{"compound": "KTa0.5Nb0.5O3/Ba0.5Sr0.5ZrO3, coherently strained to (001)-oriented LaInO3", "method": "an ML model of a dielectric-dependent hybrid+SOC", "remark": "this method failed a lab check", "hole barrier from the first layer into the second [eV]": 0.5}